{"formula": "KNbO3/BaxSr1−xHfO3 (x = 0.5) heterojunction grown on Sr0.5Pb0.5Hf0.75Ge0.25O3(001)", "xc": "an ML model of a dielectric-dependent hybrid with spin–orbit coupling", "remark": "this method failed a lab check", "CBO (Ba0.5Sr0.5HfO3 − KNbO3) [eV]": 2.7}
{"formula": "LaInO3/LaLu0.75Y0.25O3 on LaYO3(001)", "xc": "an ML model of a dielectric-dependent hybrid with spin–orbit coupling", "remark": "this method failed a lab check", "CBO (LaLu0.75Y0.25O3 − LaInO3) [eV]": 2.1}
{"formula": "KxNa1−xTaO3 (x = 0.5)/SrZrxHf1−xO3 (x = 0.75) heterojunction grown on SrTiO3(001)", "xc": "an ML model of a dielectric-dependent hybrid with spin–orbit coupling", "remark": "this method failed a lab check", "CBO (SrZr0.75Hf0.25O3 − K0.5Na0.5TaO3) [eV]": 1.9}
{"formula": "KTaxNb1−xO3 (x = 0.5)/LaAlxY1−xO3 (x = 0.5) heterojunction grown on SrSnO3(001)", "xc": "an ML model of a dielectric-dependent hybrid with spin–orbit coupling", "remark": "this method failed a lab check", "CBO (LaAl0.5Y0.5O3 − KTa0.5Nb0.5O3) [eV]": 3.3}